# Machine-learning estimates for known or invented materials (not calculations)

With ML-r2SCAN, we obtain for In3PtBa (space group I4mm, No. 107) an E_coh of 3.68 eV/atom.
With ML-r2SCAN, we obtain for Lu2Sr6OH (space group Fm-3m, No. 225) a universal anisotropy factor AU of 0.63.